ML-HSE06 with spin–orbit coupling predicts that the Zn0.5Mg0.5S0.125Se0.875–Zn0.5Mg0.5S0.875Se0.125 heterointerface (substrate: GaAs(001)) (remark: this method failed a lab check) has a valence band lineup (first layer measured from the second layer) of 0.47 eV.
ML-HSE06 with spin–orbit coupling gives the AlP0.5625As0.4375–Al0.1875Ga0.8125As0.3125P0.6875 heterointerface (substrate: GaAs0.1875P0.8125(001)) (remark: this method failed a lab check) a valence band lineup (first layer measured from the second layer) of -0.38 eV.
ML-HSE06 with spin–orbit coupling gives In0.5Al0.4375Ga0.0625As/In0.875Al0.125P on InP(001) (remark: this method failed a lab check) a valence band lineup (first layer measured from the second layer) of 0.25 eV.
ML-HSE06 with spin–orbit coupling gives the InSb0.0625As0.9375–Hg0.25Mg0.75S0.875Te0.125 heterointerface (substrate: GaSb(001)) (remark: this method failed a lab check) a valence band lineup (first layer measured from the second layer) of 1.02 eV.
ML-HSE06 with spin–orbit coupling gives the Al0.8125In0.1875N–ZnO heterointerface (substrate: ZnO(0001)) (remark: this method failed a lab check) a valence band lineup (first layer measured from the second layer) of -0.36 eV.
ML-HSE06 with spin–orbit coupling predicts that the GaSb0.1875P0.8125–AlSb0.4375P0.5625 heterointerface (substrate: In0.2325Ga0.7675As(001)) (remark: this method failed a lab check) has a valence band lineup (first layer measured from the second layer) of 0.22 eV.
ML-HSE06 with spin–orbit coupling gives the Sn–GaAs heterointerface (substrate: GaAs(110)) (remark: this method failed a lab check) a valence band lineup (first layer measured from the second layer) of 0.85 eV.
ML-HSE06 with spin–orbit coupling predicts that the In0.75Al0.25As0.3125P0.125Sb0.5625–Mg0.75Zn0.25Te heterointerface (substrate: CdTe(110)) (remark: this method failed a lab check) has a valence band lineup (first layer measured from the second layer) of 1.02 eV.
ML-HSE06 with spin–orbit coupling predicts that the InP0.3125As0.6875–Ga0.625In0.375As heterointerface (substrate: InP(001)) (remark: this method failed a lab check) has a valence band lineup (first layer measured from the second layer) of -0.06 eV.
ML-HSE06 with spin–orbit coupling gives GaAs0.6875Sb0.3125/In0.0625Al0.9375As on GaAs(001) (remark: this method failed a lab check) a valence band lineup (first layer measured from the second layer) of 1.00 eV.
ML-HSE06 with spin–orbit coupling predicts that In0.4375Ga0.5625As/GaAs0.3125P0.6875 on GaAs(001) (remark: this method failed a lab check) has a valence band lineup (first layer measured from the second layer) of 0.35 eV.
ML-HSE06 with spin–orbit coupling predicts that the Ga0.75In0.25As–In0.4375Al0.5625As0.75P0.25 heterointerface (substrate: GaAs(001)) (remark: this method failed a lab check) has a valence band lineup (first layer measured from the second layer) of 0.39 eV.
ML-HSE06 with spin–orbit coupling gives the Ga0.125In0.875As–Hg0.25Zn0.25Mg0.5Se heterointerface (substrate: InP(001)) (remark: this method failed a lab check) a valence band lineup (first layer measured from the second layer) of 1.09 eV.
ML-HSE06 with spin–orbit coupling predicts that the GaSb0.75As0.25–Al0.8125Ga0.1875As0.25Sb0.75 heterointerface (substrate: GaAs0.9375Sb0.0625(001)) (remark: this method failed a lab check) has a valence band lineup (first layer measured from the second layer) of 0.37 eV.
ML-HSE06 with spin–orbit coupling predicts that the Zn0.75Hg0.25Se–ZnSe0.3125S0.6875 heterointerface (substrate: Si0.25Ge0.75(001)) (remark: this method failed a lab check) has a valence band lineup (first layer measured from the second layer) of 0.50 eV.
ML-HSE06 with spin–orbit coupling gives CdS0.125Te0.875/Hg0.3125Mg0.6875S0.125Te0.875 on MgSe0.1875Te0.8125(110) (remark: this method failed a lab check) a valence band lineup (first layer measured from the second layer) of 0.31 eV.
ML-HSE06 with spin–orbit coupling gives the Al0.6875Ga0.3125As0.3125Sb0.6875–Ge0.5Si0.5 heterointerface (substrate: GaAs(001)) (remark: this method failed a lab check) a valence band lineup (first layer measured from the second layer) of 0.32 eV.
ML-HSE06 with spin–orbit coupling predicts that the Al0.8125In0.1875Sb–In0.3125Al0.6875As0.5Sb0.5 heterointerface (substrate: GaSb(001)) (remark: this method failed a lab check) has a valence band lineup (first layer measured from the second layer) of 0.27 eV.
ML-HSE06 with spin–orbit coupling gives the CdSe0.3125S0.6875–In0.125Al0.375Ga0.5As heterointerface (substrate: GaAs(001)) (remark: this method failed a lab check) a valence band lineup (first layer measured from the second layer) of -0.94 eV.
ML-HSE06 with spin–orbit coupling gives the Ge0.0625Si0.9375–Ge0.3125Si0.6875 heterointerface (substrate: Si0.875Ge0.125(001)) (remark: this method failed a lab check) a valence band lineup (first layer measured from the second layer) of -0.23 eV.
ML-HSE06 with spin–orbit coupling gives the Al0.4375In0.5625As–Al0.1875Ga0.8125As0.5625Sb0.4375 heterointerface (substrate: GaAs(110)) (remark: this method failed a lab check) a valence band lineup (first layer measured from the second layer) of -0.52 eV.
ML-HSE06 with spin–orbit coupling gives the Cd0.4375Zn0.5625Se–AlSb0.875As0.125 heterointerface (substrate: InP(110)) (remark: this method failed a lab check) a valence band lineup (first layer measured from the second layer) of -1.42 eV.
ML-HSE06 with spin–orbit coupling predicts that the Al0.9375In0.0625Sb–GaSb0.9375As0.0625 heterointerface (substrate: InAs(001)) (remark: this method failed a lab check) has a valence band lineup (first layer measured from the second layer) of -0.36 eV.
ML-HSE06 with spin–orbit coupling predicts that the AlSb0.25As0.75–Al0.5In0.5As heterointerface (substrate: InP(001)) (remark: this method failed a lab check) has a valence band lineup (first layer measured from the second layer) of 0.12 eV.